Task: estimate the ML-r2SCAN+rVV10 result for the Ca<sub>2</sub>FePdH<sub>6</sub> (100) surface (C2/m).
Answer: valence band maximum below the vacuum level 3.3 eV

Task: estimate the ML-r2SCAN meta-GGA result for amorphous H31Si27C42 at 2.255 g/cm³ (remark: a learned potential made the glass).
Answer: zero-frequency dielectric constant 8